{"compound": "Fe54Co22B16Sc8 metallic glass", "method": "ML-r2SCAN", "remark": "a learned potential made the glass", "density (d) [g cm⁻³]": 7.04}
{"compound": "a-P31Si19Se50", "method": "ML-r²SCAN+rVV10", "remark": "a learned potential made the glass", "density (d) [g cm⁻³]": 3.26}
{"compound": "amorphous 90.4ZnO-8.1SnO2-1.5In2O3 (mol%)", "method": "ML-r²SCAN+rVV10", "remark": "a learned potential made the glass", "density (d) [g cm⁻³]": 5.75}
{"compound": "amorphous Si78La19Pd3 oxynitride with 19% N", "method": "ML-r²SCAN+rVV10", "remark": "a learned potential made the glass", "density (d) [g cm⁻³]": 3.47}